Estimates from a network trained on simulations for materials that may not exist

Crystal	Space group	Method	Remark	Estimated band gap [eV]
thulium(III) telluride (Tm<sub>2</sub>Te<sub>3</sub>)	#70	ML-HSE06	4f levels left out	1.14
Ba<sub>2</sub>ZnHf<sub>2</sub>O<sub>7</sub>	#113	ML-DD-r2SCANH with spin-orbit coupling	-	6.30
β-thallium triborate	-	ML-G0W0 with spin-orbit coupling	-	6.49
C13H20N2O	P-1	ML-HSE06	-	4.50
Na<sub>2</sub>InSbS<sub>4</sub>	#166	ML-HSE06	-	1.51
Ta<sub>4</sub>C<sub>3</sub>S<sub>2</sub>	#47	ML-HSE06	-	0.00
LiTlZrBr<sub>6</sub>	#163	ML-HSE06	-	2.99
ZnHCl	Cmc21	ML-HSE06 with spin-orbit coupling	-	5.13
Hf<sub>10</sub>Sn<sub>6</sub>Ge<sub>7</sub>Te<sub>16</sub>Rh	#82	ML-HSE06	-	0.00
Co(O<sub>2</sub>)F<sub>4</sub>	#2	ML-HSE06	-	1.37
TlNd<sub>2</sub>CuTe<sub>3</sub>S	#63	ML-HSE06	4f levels left out	1.23
Sr<sub>4</sub>ScV<sub>2</sub>GaO<sub>12</sub>	#111	ML-HSE06	-	2.82